Machine-learning estimates, not calculations

We ran ML-estimated HSE06 on substitutional In on the Si sublattice next to Si substituting for C in 4H-SiC (P63mc) and found that its pair binding energy at total charge 0 is 0.69 eV.

We ran ML-estimated HSE06 on the first-neighbour pair formed by Te on the O sublattice and the In-on-Hf substitution in monoclinic HfO2 and found that its binding energy with the Fermi level at the conduction band's bottom is 0.38 eV.

When a nearest-neighbor pair of Re substituting for Ga and a Na_Ga substitution in wurtzite GaN (P63mc) is calculated with ML-HSE06, the binding energy in the neutral charge state is 4.6 eV.

When substitutional antimony complexed with interstitial vanadium in diamond cubic Si (Fd-3m) is calculated with ML-predicted HSE, the E_bind ((Sb_{Si}–vanadium_{i})^+ from Sb_{Si}^+ + vanadium_{i}^0, isolated defects minus complex) is 0.15 eV.